the Fm-3m Cs2SnCl6(110)/F-43m ZnTe(110) heterojunction was studied in ML-r²SCAN+rVV10 with HSE06 band edges, where its valence offset (film less substrate) equals -3.3 eV.

NbWNi6 (space group Pmm2) was studied in ML-DFT-r2SCAN, where its shear modulus equals 94 GPa.

Within ML-DFT-r2SCAN, tetragonal Y2Al9Si (space group P4/mmm, #123) is found to have an energy of formation of -0.2 eV per atom.

Within ML-r²SCAN with HSE06 band edges, interstitial Ge in Al4GeO7 (space group Pmn21) (in the growth that favours it most) (remark: further charges may be stable) is found to have a formation energy with Fermi level in mid gap of 2.6 eV.

Within an ML model of a dielectric-dependent hybrid + spin-orbit coupling, the β-(Al0.625Ga0.375)2O3/β-(Al0.75Ga0.25)2O3 heterojunction, strained to β-Al1.5Ga0.5O3 (010) (remark: this method failed a lab check) is found to have an electron barrier from the first layer into the second of 0.2 eV.

Within ML-r²SCAN+rVV10, monoclinic C8H14ClNO (space group P21, #4) is found to have a hole mass of 9 m_e.

monoclinic Al2Ge2O7 (space group P21/c, #14) was studied in ML-r²SCAN+rVV10, where its energy of formation equals -2.5 eV per atom.

Within ML-DFT-HSE06, monoclinic Ge2Se3S (space group Cm, #8) is found to have an electronic permittivity of 5.1.

A Cu vacancy in monoclinic Cu2In2SeC3 (space group C2, #5) was studied in ML-DD-RSH-CAM (remark: further charges may be stable), where its transition level above valence band (0/-1) equals 0.1 eV.

Within ML-DFT-r2SCAN, monoclinic Li2RuO3 (space group C2/m, #12) is found to have an energy of formation of -1.7 eV per atom.

Within ML-r²SCAN+rVV10 with HSE06 band edges, Se on the W site in triclinic BaGd2W7Se20 (space group P1, #1) (in the growth regime where the defect forms most readily) (remark: further charges may be stable) is found to have a formation energy with Fermi level in mid gap of 2.3 eV.

Within ML-HSE06 on a learned potential's paths, Te interstitial migration in tetragonal HgMgTe2 (space group P-4m2, #115) (path: the easiest) is found to have a migration barrier of 0.2 eV.

ZrGe on BAs(001) was studied in ML-r²SCAN with HSE06 band edges (remark: this method failed a lab check), where its electron barrier equals 1.1 eV.

Li5Ni3Ti2O10 (space group P-1) was studied in ML-r²SCAN+U, where its bulk modulus equals 133 GPa.

Within ML-DFT-r2SCAN, a neutral Se vacancy in trigonal BaHf3C2Se2 (space group P3m1, #156) (selenium-rich environment) is found to have a defect formation energy of 3.9 eV.

Within ML-DFT-HSE06, tetragonal CaPb2Cl6 (space group P42/mnm, #136) is found to have an electronic permittivity of 3.4.

Within ML-r²SCAN+U, trigonal Mn4Fe3Sn4Bi6O26 (space group P-31c, #163) is found to have a hole mass of 9 m_e.

The interchange of one V atom and one Fe atom in cubic VCrFeAl (space group F-43m, #216) (charge: 0) was studied in ML-DFT-r2SCAN, where its energy to exchange two nearby atoms equals 0.0 eV.

The (001) surface of Ir6Pt2B8ICl2 (space group P-1) was studied in an ML model of the study of adsorption in HSE06 (starting from r²SCAN's structures), where its adsorption energy of H by HSE06 equals -0.4 eV.

a (010)-oriented orthorhombic Ba2Ca3NiCu4 surface (space group Cmcm, #63) was studied in ML-DFT-r2SCAN, where its work function equals 2.3 eV.

The (0001) surface of CeB2Co (space group R-3m) was studied in ML-DFT-r2SCAN, where its work function equals 2.5 eV.

amorphous Hf0.58Ta0.42O2.21 was studied in ML-r²SCAN+rVV10 (remark: a learned potential made the glass), where its density equals 8.8 g/cm³.

AlP0.6875Sb0.3125/GaP on AlAs0.5P0.5(001) was studied in ML-HSE06 + spin-orbit coupling (remark: this method failed a lab check), where its hole barrier from the first layer into the second equals 0.4 eV.

monoclinic Fe(OH)Cl (space group P21/c, #14) was studied in ML-r²SCAN+U and HSE06, where its electronic permittivity equals 3.1.

O on N's site in CaMg2N2 (space group P-3m1) (in the growth that favours it most) was studied in ML-r²SCAN with HSE06 band edges (remark: further charges may be stable), where its formation energy with Fermi level in mid gap equals 0.5 eV.

Within ML-HSE06 + spin-orbit coupling, the InGaAs (62.5% In)/In0.875Al0.125As0.8125P0.1875 heterojunction, strained to Hg0.6875Zn0.3125Se (001) (remark: this method failed a lab check) is found to have an electron barrier from the first layer into the second of 0.2 eV.

ML TiS3 in contact with Al(110) was studied in ML-r²SCAN+rVV10, where its unrelaxed work of separation equals 2.1 J/m².

Within ML-DFT-r2SCAN, amorphous Y0.42Si0.37Ta0.21OxNy (N/(N+O) = 0.23) (remark: a learned potential made the glass) is found to have a formation energy of -2.8 eV/atom.

Within ML-DFT-r2SCAN, orthorhombic SrNi2Zr (space group Pmma, #51) is found to have a shear modulus of 25 GPa.

Within ML-r²SCAN+rVV10, amorphous Ga0.49Ba0.31B0.2O1.345 (remark: a learned potential made the glass) is found to have a Young's modulus of 54 GPa.

a (105)-oriented tetragonal Ca3YbIr4 surface (space group I4/mmm, #139) was studied in ML-DFT-r2SCAN, where its surface energy equals 1.2 J/m².

Within ML-DFT-r2SCAN, a (011)-oriented orthorhombic La6Zr20WC26 surface (space group Imm2, #44) is found to have a surface energy of 1.6 J/m².